Rough figures, taken from calculations and perturbed at random.

The approximate r2SCAN (Ansatz, on a learned potential's structure, mesh ang: 32) segregation energy per defect for a Σ5(310) grain boundary in Mo with C at interstitial site 1, O at interstitial site 2 and N substituted at the tight site is about -1.31 eV.
The approximate r2SCAN+rVV10 with HSE06 band edges prediction for the valence band offset ΔE$_v$ (positive if lower in Ge$_2$Sb$_2$Te$_5$) of α-BaCu$_2$Se$_2$(101) on a trigonal Ge$_2$Sb$_2$Te$_5$(0001) substrate is 0.21 eV.
In the approximate r2SCAN description of Se replacing N at the interface between AlN and the GaN(0001) substrate (2.85×10¹⁴ cm⁻²), the impurity energy on the N sublattice in the first atomic plane of AlN, referenced to the principal interfacial site is about 0.5 eV.
For the binding energy E$_b$ (($\mathrm{Ca_{La}}$-$\mathrm{Mg_{Al}}$)[2-] from $\mathrm{Ca_{La}}$[-] + $\mathrm{Mg_{Al}}$[-], isolated defects minus complex) for Ca on La's site next to Mg on Al's site in rhombohedral LaAlO3 (R-3c), the approximate HSE06 value is 0.03 eV.
The value we adopt for the approximate HSE06 metastable (+/2+) defect level below the bottom of the conduction band of a defect pair of an indium dopant on a gallium site and a carbon dopant on an oxygen site in β-gallia (remark: the host may rearrange around C_O–In_Ga(+2)) is about 2.4 eV.
Approximate r2SCAN energy of the lowest-lying structure found with net charge -2 and pair distance 3.84 Å, referenced to the closest pair for a defect pair of a nitrogen dopant on an oxygen site and an indium dopant on a hafnium site in baddeleyite-type hafnium dioxide: about -0.1 eV.
Modelling a defect pair of the zinc vacancy and an indium dopant on a zinc site in zinc-blende ZnSe with approximate HSE06, one finds that the binding energy E$_b$ (neutral pair from neutral constituents, isolated defects minus complex) is 2.54 eV.
